Neural-network predictions for known or invented materials:

When amorphous Fe67Cu12B21 is calculated with ML-DFT (r2SCAN) (remark: a learned potential made the glass; the modulus is about 15% above a fully relaxed glass's), the tensile modulus is 166 GPa. We ran ML-r2SCAN+rVV10 on amorphous Co53Al47 oxynitride with 35% N (remark: a learned potential made the glass) and found that its tensile modulus is 143 GPa.